Fm$\bar{3}$m TaC(100) grown on Pnma SrSnO$_{3}$(001), coincidence cell 2
functional: ML-r²SCAN+rVV10
remark: this method failed a lab check
work of separation: 2.21 J m-2

P2/c Lu$_{2}$WO$_{6}$(100) grown on Pm$\bar{3}$m SrTiO$_{3}$(100)
functional: ML-r²SCAN+rVV10
remark: this method failed a lab check
work of separation: 1.67 J m-2